The numbers that follow are not calculations or measurements: all are machine-learned estimates of what the specified method would give. Some random noise has been added.

With surrogate r2SCAN, the best-site segregation energy for an extra Hf atom between lattice sites sitting between the PdCu₃ film and the Si(111) surface (remark: an idealized interface) is -2.22 eV.
Going by surrogate HSE06, the association energy (energy released on pairing) for neutral pair from neutral constituents for selenium at the oxygen position paired with iron at an interstitial site (Se$_\text{O}$–Fe$_\text{i}$) in zircon-type hafnium(IV) silicate should be about 0.4 eV.
Q: What is the surrogate HSE06 interstitial trapping energy (energy before capture minus energy after, neutral charge states throughout) for an extra N atom between lattice sites held at the C2V cluster in Si-I? A: about 2.75 eV.
Surrogate HSE06 | an interstitial S atom bound to the vacancy-centred P4V cluster in α-Ge | trapping energy (energy released when the neutral cluster binds one more neutral interstitial) | 1.19 eV
If surrogate HSE06 is used for Hf at an interstitial site added to the B3V complex in diamond cubic Si (Fd-3m), the resulting interstitial detachment energy (cost of moving the added interstitial far from the cluster, all species neutral) is about 4.88 eV.
Turning to the Rh(111)/δ-MoN-structured MoN(101̄1) boundary decorated with 1.2e15 F atoms per square centimetre (remark: not checked against measurements), the surrogate r2SCAN relaxed work of separation (impurity left on the energetically preferred surface) amounts to 0.67 J m-2.
The surrogate HSE06 result for the binding energy (positive if they attract) (between neutral defects) of the Ge_Si–Ru_i complex in Si-I is 0.0 eV.
For a single Pd interstitial added to a dopant-vacancy complex of composition C3V in Si-I, the capture energy (drop in energy on adding one neutral interstitial to the neutral cluster) at the surrogate HSE06 level of theory is 2.8 eV.
